Surrogate-model predictions

GdScO<sub>3</sub> (100)/Rb<sub>2</sub>PtS<sub>2</sub> (001) interface by ML-predicted r²SCAN+rVV10 → ideal work of separation 0.3 J/m2
CaTiO<sub>3</sub> (001)/MgSc<sub>2</sub>S<sub>4</sub> (110) interface by ML-predicted r²SCAN+rVV10 → ideal work of separation 0.9 J/m2
P-4m2 InGaP2(112) [zincblende (110)] on I41/amd TiO2(112) by ML-predicted r²SCAN+rVV10 → ideal work of separation 0.36 J/m2
Ni(001) on LaGaO3(100) (orthorhombic perovskite structure) by ML-predicted r²SCAN+rVV10 (remark: this method failed a lab check: a work of adhesion's change between two substrates) → ideal work of separation 1.78 J/m2